These calculated values have been blurred a little, so none is exact.

In approximate r2SCAN+rVV10 with HSE06 band edges, the conduction offset (film less substrate) associated with P42/nmc HfO2(101) on F-43m CdTe(110) is 1.67 eV.
The transition level above valence band (+1/-1) for the Li–vacancy complex (Li(Zn)–V(O)) in GaInO4Zn (P2/m, chemically ordered alloy), according to approximate r2SCAN, is about 1.88 eV.
If you need the metastable transition level above valence band (-1/-2) for the Ge–O complex (Ge(Al)–O(i)) in corundum (Al2O3), approximate HSE06 gives 5.6 eV.
The table lists the approximate r2SCAN segregation energy per defect for a Σ11(113) grain boundary in Cu with O for its roomy atom, in a 4-fold cell as 0.23 eV.
Based on approximate r2SCAN, the segregation energy (from the interior of In0.5Al0.5P) for nitrogen substituted for phosphorus at the interface of In0.5Al0.5P grown on In0.5Ga0.5P(001) (0.78×10¹⁴ cm⁻²) is estimated at about 0.0 eV.
With exchange and correlation described by approximate r2SCAN, the migration barrier (in all three dimensions) for K migration by the interstitial mechanism in ZnTe (F-43m, zinc-blende, charge +1) (remark: The lowest form's or the saddle's largest moves, in the smaller cell and then in HSE06, add up to over 0.8 Å, so HSE06's value is less sure) is 1.47 eV.
For the valence offset (film less substrate) of orthorhombic PtO2 (100) deposited on cubic RuSi (100), approximate r2SCAN+rVV10 with HSE06 band edges yields about -0.61 eV.
Modelling the Si–Si complex (Si(Sc)–Si(Sc)) in C-type O3Sc2 with approximate r2SCAN, one finds that the transition level above valence band (+3/+2) is about -0.50 eV.
The approximate HSE06 number for the metastable transition level below conduction band (-2/-3) of the Ba–Y complex (Ba(Hf)–Y(Hf)) in monoclinic HfO2 (P2_1/c) is 3.68 eV.
Property: lowest energy found relative to the nearest pair (charge +2, 4.16 Å apart); system: the Cl–Hf complex (Cl(O)–Hf(Al)) in alpha-Al2O3 (R-3c); approximate r2SCAN value: -0.09 eV.
Result for an Y2C contact on ZnTe (110) (remark: this method failed its lab check), approximate r2SCAN with HSE06 band edges level, electron barrier: 0.7 eV.
Within approximate r2SCAN, the segregation energy at the deepest site for Ag-doped Ti at 750 K comes to -0.5 eV.
Estimated top of the highest hop in which the guest moves for Sc migration by the vacancy mechanism in InP (F-43m, zinc-blende, on In's site, paired with a vacancy of In, charge -3) (approximate r2SCAN): 1.3 eV.
For the Zr–vacancy complex (Zr(Y)–V(O)) in cubic O3Y2, approximate r2SCAN gives the lowest energy found relative to the nearest pair (charge +3, 4.22 Å apart) as -0.1 eV.
If approximate HSE06 is used for a vacancy of B next to interstitial H in cubic BAs (F-43m), the resulting binding energy (positive if they attract) (between neutral defects) is 2.19 eV.
According to approximate r2SCAN, the segregation energy (from the interior of Si) for interstitial Br at the Si/Si0.75Ge0.25(001) interface (1.66×10¹⁴ cm⁻²) (remark: the alloy is an ordered stand-in) equals about -0.1 eV.
The segregation energy (from the interior of Si0.5Ge0.5) obtained with approximate HSE06 for interstitial hydrogen at the interface of Si0.5Ge0.5 grown on (001)-oriented silicon (1.69×10¹⁴ cm⁻²) (remark: the alloy is an ordered stand-in) is about -0.07 eV.
